Approximate values from a learned model for materials that may not exist:

amorphous SiO2/HfO2 stack with an oxide layer whose cations are 50% strontium and 50% tantalum | ML-DFT (r2SCAN) (remark: a learned potential made the glass; this method failed a lab check; the HfO2 is largely crystalline) | threshold voltage shift ΔV_th -0.639 V
amorphous SiO2/HfO2 stack with an oxide layer whose cations are 75% holmium and 25% mercury | ML-DFT (r2SCAN) (remark: a learned potential made the glass; this method failed a lab check; the HfO2 is largely crystalline) | threshold voltage shift ΔV_th -0.631 V
amorphous SiO2/HfO2 with an oxide layer of 50% Nb and 50% Nd | ML-DFT (r2SCAN) (remark: a learned potential made the glass; this method failed a lab check; the HfO2 is largely crystalline) | threshold voltage shift ΔV_th -0.310 V
amorphous SiO2/HfO2 stack with an oxide layer whose cations are 75% molybdenum and 25% cesium | ML-DFT (r2SCAN) (remark: a learned potential made the glass; this method failed a lab check; the HfO2 is largely crystalline) | threshold voltage shift ΔV_th -0.918 V
amorphous SiO2/HfO2 with an oxide layer of 50% Ta and 50% V | ML-DFT (r2SCAN) (remark: a learned potential made the glass; this method failed a lab check; the HfO2 is largely crystalline) | threshold voltage shift ΔV_th -0.288 V
amorphous SiO2/HfO2 with an oxide layer of 75% Ho and 25% Tc | ML-DFT (r2SCAN) (remark: a learned potential made the glass; this method failed a lab check; the HfO2 is largely crystalline) | threshold voltage shift ΔV_th -0.303 V
amorphous SiO2/HfO2 stack with an oxide layer whose cations are 50% gallium and 50% uranium | ML-DFT (r2SCAN) (remark: a learned potential made the glass; this method failed a lab check; the HfO2 is largely crystalline) | threshold voltage shift ΔV_th -0.028 V
amorphous SiO2/HfO2 with an oxide layer of 75% Pb and 25% Ga | ML-DFT (r2SCAN) (remark: a learned potential made the glass; this method failed a lab check; the HfO2 is largely crystalline) | threshold voltage shift ΔV_th -0.769 V